Machine-learning estimates, not calculations

ML-r²SCAN+rVV10 predicts that Fm-3m Fe3Si(110) on P63mc MoN(10-11) has a work of separation of 3.61 J m⁻².

ML-r²SCAN+rVV10 predicts that CsCl-type TmTl (110) on a SiC (110) [F-43m] substrate (remark: this method failed a lab check: work of separation) has a work of separation of 2.74 J m⁻².

ML-r²SCAN+rVV10 gives rhombohedral HgIn (10-14) on a cubic SnF$_{3}$ (100) substrate (remark: this method failed a lab check: work of separation) a work of separation of 0.46 J m⁻².

ML-r²SCAN+rVV10 gives orthorhombic Ag$_{2}$SiO$_{3}$ (001) on a hexagonal LaBr$_{3}$ (11-20) substrate a work of separation of 0.82 J m⁻².